Machine-learning estimates, not calculations

{"formula": "tetragonal Hf₃Ge₂ (100) on top of orthorhombic ScSi (001)", "xc": "ML-predicted r²SCAN+rVV10", "work of separation [J/m²]": 2.89}
{"formula": "L12-ordered CuAu₃ (111) on top of B1 HoAs (100)", "xc": "ML-predicted r²SCAN+rVV10", "work of separation [J/m²]": 1.63}